crystal & theory & result \\
\hline
TaPt3 deposited on InAlP2 (110) & ML-DFT-r2SCAN & interfacial energy γ 0.80 J m⁻² \\
Sb (0001)/BaF2 (111) (fluorite structure) interface & ML-r²SCAN+rVV10 with HSE06 band edges & n-type Schottky barrier 4.17 eV \\